| Formula | Space group | Case | Functional | Remark | (0/+) charge transition level above the VBM [eV] |
|---|---|---|---|---|---|
| LuCuCl4 | P-42c, No. 112 | Cl vacancy | ML-DD-RSH-CAM | further charges may be stable | 3.76 |
| In4HgP4S | R3m, No. 160 | Ni on the Hg site | ML-r2SCAN+rVV10 with HSE06 band edges | further charges may be stable | 0.14 |
| ZnCu2GeSe2S2 | Pmn2_1, No. 31 | Cr on the Zn site | ML-DFT-HSE06 | further charges may be stable | 0.19 |
| CsSbSe3 | Immm, No. 71 | Se self-interstitial | ML-DFT-HSE06 | further charges may be stable | 0.34 |
| ordered Cd0.75Zn0.25S | P-43m, No. 215 | S self-interstitial | ML-DFT-HSE06 | further charges may be stable | 0.58 |
| iridium triphosphide | Im-3, No. 204 | W on the P site | ML-r2SCAN with HSE06 band edges | further charges may be stable | 0.06 |
| calcium magnesium nitride | P-3m1, No. 164 | Co on the Mg site | ML-DFT-HSE06 | further charges may be stable | 0.78 |
| BeAl2S4 | Fd-3m | S on Al's site | ML-DFT-HSE06 | further charges may be stable | 1.67 |
| BaMg2Sb2 | P-3m1 | Te on Sb's site | ML-r2SCAN+rVV10 with HSE06 band edges | further charges may be stable | 1.34 |
| TbO4N | P-42_1m, No. 113 | Mn on the Tb site | ML-DD-RSH-CAM | further charges may be stable; 4f levels left out | 1.18 |
| Zn2CaO3 | Imm2, No. 44 | O vacancy | ML-DD-RSH-CAM | further charges may be stable | 3.42 |
| AgNaKPS4 | P2_1/c, No. 14 | S on the P site | ML-DFT-HSE06 | further charges may be stable | 1.06 |